These calculated values have been blurred a little, so none is exact

m-hafnium dioxide, C_O–C_O complex by approximate HSE06 (remark: a level of C_O–C_O may be missing) => transition level below conduction band (+1/0) 2.01 eV
zinc-blende carborundum, P_Si–P_Si complex by approximate HSE06 => binding energy (positive if they attract) (P_Si(+1) + P_Si(+1) → P_Si–P_Si(+2)) -0.56 eV